ML-DFT (r2SCAN) predicts that Ta6NiRu5 (Immm, No. 71) has a plasma frequency of 3.76 eV.

ML-DFT (r2SCAN) gives PuScAl (P-62m, No. 189) a plasma frequency of 1.46 eV.

ML-DFT (r2SCAN) predicts that Ba2Ca3Cu2 (C2/m, No. 12) has a plasma frequency of 2.36 eV.

ML-DFT (r2SCAN) gives FeCo3Ni3 (R3, No. 146) a plasma frequency of 5.86 eV.

ML-DFT (r2SCAN) predicts that Ca9Sc3Zn13Ag2 (Cmmm) has a plasma frequency of 3.30 eV.

ML-DFT (r2SCAN) predicts that GdNiSn2 (Pnma, No. 62) has a plasma frequency of 2.75 eV.

ML-DFT (r2SCAN) gives VNb2Ba4 (I4/mmm, No. 139) a plasma frequency of 2.13 eV.

ML-DFT (r2SCAN) predicts that Hf3MoAs4 (Pm-3m, No. 221) has a plasma frequency of 4.95 eV.

ML-DFT (r2SCAN) predicts that LaHfNi10 (Pmmm, No. 47) has a plasma frequency of 3.68 eV.

ML-DFT (r2SCAN) gives BaGe6 (Cmcm, No. 63) a plasma frequency of 4.67 eV.

an ML model of the bands' velocities (r²SCAN, with PBEsol's spin-orbit correction) gives Ti4Rh5Zn (P4/mmm, No. 123) a plasma energy in r2SCAN of 3.80 eV.

ML-DFT (r2SCAN) gives SrMgAlSn2 (I-4m2, No. 119) a plasma frequency of 4.30 eV.

ML-DFT (r2SCAN) gives Ag2PtGa (Pnma, No. 62) a plasma frequency of 5.02 eV.

ML-r²SCAN+rVV10 predicts that Bi4Te5 (C2/m, No. 12) has a plasma frequency of 2.75 eV.

ML-DFT (r2SCAN) gives ScMg2Rh3 (P2/m, No. 10) a plasma frequency of 5.53 eV.

ML-DFT (r2SCAN) predicts that NiPt (Pm-3m, No. 221) has a plasma frequency of 7.17 eV.